Surrogate-model predictions

Calculations on the interstitial Pd atom with charge +4 in Y2O3 (bixbyite) with surrogate r2SCAN yield a migration enthalpy of 1.81 eV.

Calculations on Ta substituting for Ga as a nearest neighbour of the Y-on-Ga substitution in beta-Ga2O3 (C2/m) with ML-HSE06 (remark: shallow levels aren't counted) yield a transition level for +1/0 relative to the VBM of 3.81 eV.